Estimated by a model fitted to DFT

β-gallia, nearest-neighbor Zr_Ga–Mo_Ga pair | ML-predicted HSE06 | E_bind for neutral pair from neutral constituents (positive if bound): 0.08 eV
monoclinic hafnium dioxide (space group P21/c, no. 14), nearest-neighbor Cr_i–S_O pair | ML-predicted HSE06 | E_bind for (S_O-Cr_i)^8+ formed from S_O^4+ + Cr_i^4+ (positive if bound): -2.55 eV